Machine-learning estimates for real and hypothetical materials (not first-principles results).

We ran ML-r2SCAN meta-GGA on the interface between crystalline HfZrN$_{2}$ and amorphous HfSiO$_{4}$ (remark: a learned potential made the glass) and found that its ideal work of separation with unrelaxed surfaces is 0.87 J/m².